Rough figures, taken from calculations and perturbed at random.

The approximate HSE06+SOC electron barrier from the first layer into the second for the interface of In<sub>0.0625</sub>Ga<sub>0.9375</sub>As<sub>0.6875</sub>P<sub>0.3125</sub> with AlAs<sub>0.75</sub>P<sub>0.125</sub>Sb<sub>0.125</sub>, strained to GaAs (001) is 0.26 eV.
The short answer is that the approximate HSE06+SOC electron barrier from the first layer into the second for the interface of indium phosphide with ZnSTe (81.25% Te), strained to InP (110) (remark: this method failed a lab check: barrier for electrons) is 0.9 eV.
For the electron barrier from the first layer into the second for the interface of Al<sub>0.9375</sub>Ga<sub>0.0625</sub>As<sub>0.4375</sub>Sb<sub>0.5625</sub> with InGaAs (93.75% In), strained to InAs<sub>0.25</sub>P<sub>0.75</sub> (110), the approximate HSE06+SOC value is about -0.78 eV.
The approximate HSE06+SOC number for the electron barrier from the first layer into the second of GaSb/In0.9375Al0.0625As on GaSb(001) is -1.04 eV.
For the interface of potassium niobate with lead hafnate, strained to SrHf<sub>0.5</sub>Ti<sub>0.5</sub>O<sub>3</sub> (001) (remark: this method failed a lab check: barrier for electrons), the approximate dielectric-dependent hybrid+SOC electron barrier from the first layer into the second is 0.9 eV.
Note on InP/In0.875Al0.125As0.375P0.625 on InP(001): electron barrier from the first layer into the second with approximate HSE06+SOC is -0.07 eV.
This section concerns the interface of In<sub>0.0625</sub>Al<sub>0.3125</sub>Ga<sub>0.625</sub>N with AlGaN (12.5% Al), strained to GaN (0001), whose electron barrier from the first layer into the second in approximate HSE06+SOC is -0.04 eV.
Method: approximate HSE06+SOC; property: electron barrier from the first layer into the second; structure: Ge/Si on Si0.96875Ge0.03125(001); value: about -0.6 eV.
What does approximate HSE06+SOC give for the electron barrier from the first layer into the second of Si/Si0.78125Ge0.21875 on Si0.75Ge0.25(001)? 0.2 eV.
For the interface of InGaN (6.25% In) with AlGaN (56.25% Al), strained to GaN (0001), the electron barrier from the first layer into the second at the approximate HSE06+SOC level of theory is 1.11 eV.
